Machine-learning estimates, not calculations

tetragonal rutile tin(IV) oxide, nearest-neighbor Cu$_\text{i}$–Mo$_\text{Sn}$ pair / surrogate hybrid DFT (HSE06) (remark: shallow levels aren't counted) / (4+/3+) CTL above the VBM: 0.72 eV
magnesium monoxide (Fm$\bar{3}$m), nearest-neighbor v$_\text{Mg}$–Ag$_\text{Mg}$ pair / ML-predicted hybrid DFT (HSE06) (remark: shallow levels aren't counted) / (2−/3−) CTL above the VBM: 3.4 eV
w-aluminium nitride, nearest-neighbor Ga$_\text{Al}$–Ba$_\text{Al}$ pair / ML-predicted hybrid DFT (HSE06) (remark: shallow levels aren't counted) / (0/−) CTL above the VBM: 1.63 eV
monoclinic zirconium(IV) oxide (P2$_1$/c), vanadium interstitial defect neighboring a H interstitial defect / ML-predicted hybrid DFT (HSE06) (remark: shallow levels aren't counted) / (−/2−) CTL above the VBM: 5.06 eV
beta-trisilicon tetranitride, nearest-neighbor Si$_\text{N}$–As$_\text{N}$ pair / ML-predicted hybrid DFT (HSE06) (remark: shallow levels aren't counted) / (−/2−) CTL above the VBM: 5.59 eV
alpha-quartz silicon(IV) oxide (P3$_2$21), nearest-neighbor N$_\text{i}$–I$_\text{O}$ pair / ML-hybrid DFT (HSE06) (remark: shallow levels aren't counted) / (3+/2+) CTL above the VBM: 0.01 eV
bixbyite diindium trioxide, nearest-neighbor v$_\text{O}$–Te$_\text{O}$ pair / ML-hybrid DFT (HSE06) (remark: shallow levels aren't counted) / (4+/2+) CTL above the VBM: 0.73 eV
HfZrO4 (Pc), Ta on Hf's site next to interstitial Mn, an ordered alloy / ML-hybrid DFT (HSE06) (remark: shallow levels aren't counted) / (2−/3−) CTL above the VBM: 5.21 eV